Surrogate-model predictions

Crystal, Method, Remark, Work of separation [J/m²]
film of cubic ZrC(100) on trigonal SiO2(01-11), ML-predicted r²SCAN+rVV10, this method failed a lab check: work of separation, 1.86
film of cubic BaMoO3(100) on orthorhombic BiInO3(110), ML-predicted r²SCAN+rVV10, this method failed a lab check: work of separation, 1.54
film of α-Pt2Si(112) on orthorhombic CoGe2(111), ML-predicted r²SCAN+rVV10, -, 2.47
Fm-3m ThP(100) on P212121 BeO2H2(001), ML-predicted r²SCAN+rVV10, this method failed a lab check: work of separation, 0.64
La(111)/WB(112), ML-predicted r²SCAN+rVV10, "this method has passed no lab check, and failed one on pairs that react", 3.23
Zn(0001)/AlF3(10−10), ML-predicted r²SCAN+rVV10, this method failed a lab check: a work of adhesion's change between two substrates, 0.2
I-42m Cu2ZnGeS4(110) on R-3c NaNO3(10-14), ML-predicted r²SCAN+rVV10, -, 0.19
film of orthorhombic Pd7Se4(010) on cubic PdCu3(100), ML-predicted r²SCAN+rVV10, -, 2.52
I4/mmm TiGa3(101) on P63/mmc Ti2GaC(0001), ML-predicted r²SCAN+rVV10, -, 3.76
Tl(0001)/Ta-terminated Ta2B(001), ML-predicted r²SCAN+rVV10, "this method has passed no lab check, and failed one on pairs that react", 2.09
Fd-3m YNi2(111) on Im-3m V(100), ML-predicted r²SCAN+rVV10, -, 3.39
Fd-3m ZnGa2O4(110) on R-3m Ba3Nb2O8(01-12), ML-predicted r²SCAN+rVV10, -, 1.47
Ca(001)/MgO(110), ML-predicted r²SCAN+rVV10, this method failed a lab check: a work of adhesion's change between two substrates, 1.68
C2 Ni5Ge3(100) on P42/mnm IrO2(100), ML-predicted r²SCAN+rVV10, -, 2.75
film of cubic TiC(100) on cubic LaPt2(111), ML-predicted r²SCAN+rVV10, -, 2.33
film of orthorhombic CoGe2(110) on monoclinic Co2Al9(101), ML-predicted r²SCAN+rVV10, -, 3.34
film of monoclinic Pt3Si(10-1) on cubic antiperovskite Ca3PN(110), ML-predicted r²SCAN+rVV10, this method failed a lab check: work of separation, 1.81
film of cubic FeCo(110) on hexagonal Hf(10-10), ML-predicted r²SCAN+rVV10, -, 4.32
film of cubic TaN(100) on A15 Cr3Si(100), ML-predicted r²SCAN+rVV10, -, 4.35
film of fcc Co(100) on TiSi2(001) [Cmcm], ML-predicted r²SCAN+rVV10, -, 4.17
film of trigonal CaMg2N2(0001) on perovskite YCrO3(110), ML-predicted r²SCAN+rVV10, -, 1.28
film of antifluorite K2Te(110) on rhombohedral KHoS2(10-14), ML-predicted r²SCAN+rVV10, -, 0.4
I-4 Ni3P(110) on R-3m CuGaO2(01-12), ML-predicted r²SCAN+rVV10, this method failed a lab check: work of separation, 1.21
film of hexagonal Cr2AlC(0001) on rhombohedral NaScO2(0001), ML-predicted r²SCAN+rVV10, this method failed a lab check: work of separation, 0.7